Rough figures, taken from calculations and perturbed at random.

The approximate HSE06 number for the metastable transition level below conduction band (+2/+1) of an oxygen vacancy adjacent to a germanium-on-yttrium substitution (V_O–Ge_Y) in C-type yttrium sesquioxide is 3.38 eV.
For reference, the approximate HSE06 metastable transition level below conduction band (0/-1) for a carbon-on-lanthanum substitution (C_La) in A-type lanthanum sesquioxide (remark: C_La can rearrange into a lower defect) is about 2.52 eV.
Based on approximate HSE06, the metastable transition level below conduction band (+7/+6) for a nitrogen-on-oxygen substitution (N_O) in A-lanthanum sesquioxide (remark: the host may rearrange around N_O(+7); N_O(+7) may not be converged) is estimated at about 4.52 eV.
Approximate HSE06 metastable transition level below conduction band (-1/-2) for Al on La's site next to Al on La's site in hexagonal La2O3 (P-3m1) (remark: some electrons of Al_La–Al_La(-2) may be the host's own): 0.7 eV.
Applied to a hydrogen interstitial defect adjacent to an oxygen vacancy (Hᵢ–V_O) in cuprite (red copper oxide), approximate HSE06 gives the metastable transition level below conduction band (0/-1) as 0.72 eV.
We consider N on C's site next to O on C's site in 4H-SiC (P63mc), for which the approximate HSE06 metastable transition level below conduction band (0/-1) is about 0.69 eV.
Method: approximate HSE06; property: metastable transition level below conduction band (-3/-4); structure: a silicon-on-lanthanum substitution adjacent to a fluorine-on-oxygen substitution (Si_La–F_O) in hexagonal lanthanum sesquioxide; value: about 0.49 eV.
Approximate HSE06 metastable transition level below conduction band (0/-1) for a gallium vacancy adjacent to a tin-on-indium substitution (V_Ga–Sn_In) in indium gallium zinc oxide (P2/m, no. 10, alloy in an ordered configuration): 1.28 eV.
Q: What is the approximate HSE06 metastable transition level below conduction band (+4/+3) for an yttrium-on-hafnium substitution adjacent to a carbon-on-oxygen substitution (Y_Hf–C_O) in m-hafnium(IV) oxide? A: 3.84 eV.
Turning to B on Be's site next to a vacancy of O in wurtzite BeO (P63mc) (remark: B_Be–v_O can rearrange into a lower defect), the approximate HSE06 metastable transition level below conduction band (+1/0) amounts to 2.16 eV.
The approximate HSE06 metastable transition level below conduction band (+7/+6) for a silicon-on-aluminum substitution adjacent to a carbon-on-oxygen substitution (Si_Al–C_O) in α-aluminum(III) oxide (R3̄c, no. 167) (remark: the host may rearrange around C_O–Si_Al(+7); C_O–Si_Al(+7) may not be converged) is about 6.90 eV.
For the metastable transition level below conduction band (-1/-2) for an aluminum vacancy adjacent to a calcium-on-lanthanum substitution (V_Al–Ca_La) in rhombohedral perovskite lanthanum aluminium oxide, the approximate HSE06 value is about 4.44 eV.
